Estimates, from a fitted model

# ML-estimated bulk modulus [GPa]; ML-estimated rigidity [GPa]; ML-estimated thermal conductivity [W/mK]
Ca0.97Sr0.03CO3: 70 34 1.88
Zn0.1Cd0.9I2 (zinc cadmium iodide): 17.0 8 0.67
GaN2 (gallium nitride): 227 140 34.8
ClH4NP4Se6: 15.3 7.9 1.57
Cs0.25Er0.75 intermetallic: 15.7 9 3.82
Ta7Eu0.1Bi0.9O19: 189 40 2.55
Ta3Al intermetallic: 202 64 11.9
Ca0.05Sr0.95N2O6: 33.9 13 2.05